At the ML model of an optimally tuned hybrid with spin-orbit coupling level, Be₂Si₂As₃P (C2) shows a predicted E_gap of 1.7 eV.
According to ML-HSE06, Sr₂FI₃ (P4̄m2) has a predicted E_gap of 4.9 eV.
At the ML-HSE06 level, NO₄Br·NO₃ (Pca2₁) shows a predicted E_gap of 2.5 eV.
At the ML-HSE06 level, Mg₃GeTe₄ (I4̄2m) shows a predicted E_gap of 1.7 eV.
According to ML-HSE06, NaTaTe₂ON₄ (P6̄c2) has a predicted E_gap of 1.5 eV.
According to ML-HSE06, ScMn₂FeO₇ (I4̄) has a predicted E_gap of 2.6 eV.
At the ML-HSE06 level, Bi₅ScO₆(PO₃)₄F₂ (P2) shows a predicted E_gap of 5.0 eV.
According to ML-QSGW, AlO(OH) (aluminium oxyhydroxide) (Pnma) has a predicted E_gap of 10.5 eV.